Crystal; Theory; Remark; n-type Schottky barrier [eV]
TiAlN2(001) [P4/mmm] [rock salt (100)]/Ga4GeO8(20-1) [C2/m] Schottky contact; ML-r²SCAN+rVV10 with HSE06 band edges; this method failed a lab check; 0.2